Crystal, Space group, Method, Effective mass of electrons [m_0]
KBeAsO4, No. 164, ML-r2SCAN, 0.5
Cd2GeCl6, P-31m, ML-r2SCAN+rVV10, 0.6
Li2Ge2O5 (lithium digermanate), No. 37, ML-r2SCAN, 0.5
Sc2SiO5 (scandium oxyorthosilicate), No. 141, ML-r2SCAN, 1.0
CsNbB2O6, No. 33, ML-r2SCAN, 1.6
BiCo2GaO5, No. 61, ML-r2SCAN+U, 0.6
Ca5GeP2, No. 194, ML-r2SCAN+rVV10, 0.4
K2CrCl5, P4/mmm, ML-r2SCAN+U+rVV10, 1.6
SrSn2S3, No. 114, ML-r2SCAN+rVV10, 0.3
TlSb3TeS4, No. 12, ML-r2SCAN, 0.3
K2AmTe3O12, R-3m, ML-r2SCAN, 5
RbNaInF5, No. 15, ML-r2SCAN, 0.6